Surrogate-model predictions

With ML-r2SCAN+rVV10, we obtain for SrO(100)/AgBr(100) an ideal work of separation (W_sep) of 0.6 J/m2.